# A fitted model's guesses for materials that may not exist

According to ML-r2SCAN meta-GGA, orthorhombic As1 Au5 Fe6 (space group Immm, #71) has an interband imaginary permittivity ε″ at 2 eV of 16.9.

According to ML-r2SCAN meta-GGA, tetragonal Mn5 Ta2 W1 (space group I4/mmm, #139) has an interband imaginary permittivity ε″ at 2 eV of 31.9.